Within ML-r2SCAN+rVV10, F$_8$O$_2$SbTc (P2$_1$/c) is found to have a hole mass of 29 m_e.